Predictions of a model fitted to DFT for possibly hypothetical materials:

1. Sr3Al4As3P3 (P21): ML-HSE06 predicted band gap with spin-orbit coupling 1.82 eV
2. K5AuF8 (I-4): ML-r²SCAN density 3.69 g/cm³
3. ScHI2 (R3m): ML-HSE06 predicted least direct gap 2.94 eV
4. CaGa2O4 (Cmm2): ML-r²SCAN refractive index 1.82
5. VRh3(110) on a Ru(10-10) substrate: ML-r²SCAN+rVV10 contact potential -0.57 eV
6. ordered K0.5Rb0.5Ge2AsS4 (C2/c): ML-r²SCAN+rVV10 cohesive energy 3.62 eV/atom
7. NdInSnCl6 (P312): ML-r²SCAN with spin–orbit coupling valence spin splitting coefficient α 0.0766 eV Å
8. NaThTl5CrBr9Cl4 (C2/m): ML-r²SCAN+U distance to the next conduction band of its spin 0.29 eV